Approximate values from a learned model for materials that may not exist.

Calculations on YInIr2 (space group P4/mmm) with ML-r²SCAN yield an interband ε2 (5 eV) of 11.4.
Calculations on Cd2K2TeO6 (space group C2/m) with ML-r2SCAN + spin-orbit coupling yield a valence spin splitting of 0.00 meV.